Neural-network predictions for materials that may not exist (not first-principles results).

Pt3Mo gate electrode on a-Al2O3, interfacial oxygen 4.5 nm⁻² by ML-r2SCAN meta-GGA (remark: a learned potential made the glass) => rigid work of separation 2.17 J/m2
crystalline W3TaN4 gate electrode on a-HfSiO4, interfacial oxygen 4.5 nm⁻² by ML-r2SCAN meta-GGA (remark: a learned potential made the glass) => rigid work of separation 2.56 J/m2
NiZn gate electrode on a-Al2O3, interfacial oxygen 4.5 nm⁻² by ML-r2SCAN meta-GGA (remark: a learned potential made the glass) => rigid work of separation 2.48 J/m2
Zn3Sb gate electrode on a-HfO2, interfacial oxygen 4.5 nm⁻² by ML-r2SCAN meta-GGA (remark: a learned potential made the glass) => rigid work of separation 2.73 J/m2
Os3Mg gate electrode on a-HfO2 by ML-r2SCAN meta-GGA (remark: a learned potential made the glass) => rigid work of separation 2.73 J/m2
crystalline TaZr on amorphous ZrO2 with 4.5 O/nm² between them by ML-r2SCAN meta-GGA (remark: a learned potential made the glass) => rigid work of separation 3.58 J/m2
Nb3Pb gate electrode on a-SiO2 by ML-r2SCAN meta-GGA (remark: a learned potential made the glass) => rigid work of separation 0.38 J/m2
Zr3Os gate electrode on a-Al2O3 by ML-r2SCAN meta-GGA (remark: a learned potential made the glass) => rigid work of separation 3.34 J/m2
Be3Co gate electrode on a-HfSiO4 by ML-r2SCAN meta-GGA (remark: a learned potential made the glass) => rigid work of separation 2.28 J/m2
crystalline Al3V on amorphous Al2O3 by ML-r2SCAN meta-GGA (remark: a learned potential made the glass) => rigid work of separation 1.54 J/m2
crystalline NbTiC2 gate electrode on a-HfSiO4, interfacial oxygen 2 nm⁻² by ML-r2SCAN meta-GGA (remark: a learned potential made the glass) => rigid work of separation 1.94 J/m2
Re3Co on amorphous HfO2 by ML-r2SCAN meta-GGA (remark: a learned potential made the glass) => rigid work of separation 2.61 J/m2